Machine-learning estimates, not calculations

| crystal | functional | remark | work of separation W_sep [J/m²] |
|---|---|---|---|
| P4/mmm NbIr(110) on R-3m Ba3Nb2O8(01-12) | ML-predicted r2SCAN+rVV10 | this method failed a lab check: work of separation | 1.55 |
| Tl(0001)–V-terminated V₃Si(001) interface | ML-predicted r2SCAN+rVV10 | this method has passed no lab check, and failed one on pairs that react | 1.84 |
| Ru₂Si(001) grown on WC(112̄0) | ML-predicted r2SCAN+rVV10 | - | 4.72 |
| CoPt(001) grown on YH₂(110) | ML-predicted r2SCAN+rVV10 | - | 2.82 |
| Cd(101̄0) grown on Y₂C(101̄4) | ML-predicted r2SCAN+rVV10 | - | 1.84 |
| F-43m ZnTe(110) on Pnma GeS(100) | ML-predicted r2SCAN+rVV10 | - | 0.27 |
| TaN(101̄1) (P6̄2m) grown on SrTe(100) | ML-predicted r2SCAN+rVV10 | this method failed a lab check: work of separation | 1.13 |
| hexagonal NbN(101̄0) grown on AgScO₂(011̄2) | ML-predicted r2SCAN+rVV10 | this method failed a lab check: work of separation | 1.05 |
| TiRu(100) grown on CuCrO₂(011̄2) | ML-predicted r2SCAN+rVV10 | this method failed a lab check: work of separation | 3.18 |
| Pt₃Ge₂(100) grown on BaO₂H₂(001) | ML-predicted r2SCAN+rVV10 | this method failed a lab check: work of separation | 0.86 |
| Ni₃C(101̄4) grown on TaTe₄(110) | ML-predicted r2SCAN+rVV10 | - | 2.11 |
| PaAs(100) grown on CaMg₂Bi₂(0001) | ML-predicted r2SCAN+rVV10 | this method failed a lab check: work of separation | 1.08 |
| P6/mmm MgB2(10-11) on Pm-3m NdCd(110) | ML-predicted r2SCAN+rVV10 | - | 2.12 |
| Im-3m Nb(100) on I4/mcm Mo5Si3(100) | ML-predicted r2SCAN+rVV10 | - | 4.67 |
| I4/mcm Ta2Ni(110) on F-43m InP(100) | ML-predicted r2SCAN+rVV10 | this method failed a lab check: work of separation | 3.77 |
| ScNi₂(100) grown on δ-NbN(100) | ML-predicted r2SCAN+rVV10 | - | 2.55 |
| TlInS₂(0001) grown on CdTe(110) | ML-predicted r2SCAN+rVV10 | - | 0.34 |
| HfIr₃(111) grown on Mo₅Si₃(110) | ML-predicted r2SCAN+rVV10 | - | 5.09 |
| I41/a CaMoO4(101) on I-42d AgAlS2(110) | ML-predicted r2SCAN+rVV10 | - | 0.49 |
| Ti₅Se₄(110) grown on LaMg(110) | ML-predicted r2SCAN+rVV10 | - | 1.59 |
| HfTe₃(001) grown on cubic CdS(100) | ML-predicted r2SCAN+rVV10 | this method failed a lab check: work of separation | 0.33 |
| MgAu(111) grown on Sr₃P₂O₈(0001) | ML-predicted r2SCAN+rVV10 | this method failed a lab check: work of separation | 0.68 |
| NbSi₂(0001) grown on TiAl(101) | ML-predicted r2SCAN+rVV10 | - | 4.19 |
| BaMg₂Bi₂(0001) grown on InP(111)A | ML-predicted r2SCAN+rVV10 | - | 1.02 |
| Pm-3m ScPt3(100) on C2/m TiO(20-1) | ML-predicted r2SCAN+rVV10 | - | 3.69 |
| R32 Ni3S2(10-11) on Fm-3m KCl(100) | ML-predicted r2SCAN+rVV10 | this method failed a lab check: work of separation | 0.32 |
| R3m NiS(11-20) on Cmcm YSi(111) | ML-predicted r2SCAN+rVV10 | - | 1.96 |
| NbP(101) grown on Nb₄O₅(201) | ML-predicted r2SCAN+rVV10 | - | 2.3 |
| ZnTe(110) grown on Ba₂BiSbO₆(112̄0) | ML-predicted r2SCAN+rVV10 | - | 0.59 |
| Re(0001) grown on ZnCN₂(110) | ML-predicted r2SCAN+rVV10 | this method failed a lab check: work of separation | 1.25 |
| tetragonal PbTiO₃(210) grown on MgGeAs₂(001) | ML-predicted r2SCAN+rVV10 | - | 1.22 |
| Mn₂Au(001) grown on MgAu(111) | ML-predicted r2SCAN+rVV10 | - | 2.41 |